ML-r²SCAN gives CuPtCd in Cmcm a ħω_p of 6.4 eV.